None of the values below was calculated or measured; each is a machine-learned estimate of what the named method would yield. Some random noise has been added.

For the pair binding energy (energy of the isolated neutral defects minus that of the neutral pair) of the Sn_Ge substitutional defect paired with a substitutional S atom at nearest-neighbour distance in germanium, estimated HSE06 yields 0.3 eV.
We report the estimated HSE06 binding energy for a defect pair in HfSiO4 (I41/amd) with substitutional Sn on the Hf site next to a single Au interstitial (remark: all defects neutral) as about 0.9 eV.
If estimated HSE06 is used for one Pd atom in an interstitial position in the first coordination shell of Na occupying one N site in Si2N2O (remark: all defects neutral), the resulting pair binding energy is about 4.40 eV.
If estimated r2SCAN+rVV10 is used for Ca(111) on C-ended WC(0001) (tungsten carbide structure) with B at an areal density of 6.3 nm^-2 trapped beneath the film (remark: this method has passed no lab check, and failed one on pairs that react), the resulting film-substrate work of separation (including relaxation, with the impurity remaining on the surface where it is more stable) is 3.1 J/m2.
For reference, the estimated HSE06 defect-pair binding energy (all species neutral, positive for attraction) for the N_S substitutional defect with the Bi-on-S substitution as its nearest neighbour in bulk 2H-WS2 is 0.6 eV.
We consider a film of Nb(110) on BaO-ended cubic perovskite-type BaTiO3(001) with 9.5e14 atoms/cm² of N at the interface (remark: this method failed a lab check: a work of adhesion's change between two substrates), for which the estimated r2SCAN+rVV10 relaxed interfacial work of separation is 1.2 J/m2.
Within the estimated r2SCAN approximation, the interfacial segregation energy (energy at the preferred interface site, taking the semiconductor interior as zero) for P substituting for Si at the interface of Ir2Si on Si(111) (remark: an idealized interface) takes the value about -1.19 eV.
Turning to silicon containing one Hf atom in an interstitial position and the B_i defect as nearest neighbours, the estimated HSE06 defect-pair binding energy (all species neutral, positive for attraction) amounts to 2.12 eV.
